Recall: the ML-estimated bandgap of GaAg$_{0.05}$Cu$_{0.95}$Se$_2$ is 1.7 eV.

// La8Bi2S15: ML-estimated band gap is 2.57 electron-volts

Al$_2$CdCu$_2$HgS$_7$ is characterized by an ML-estimated energy gap of 2.18 eV.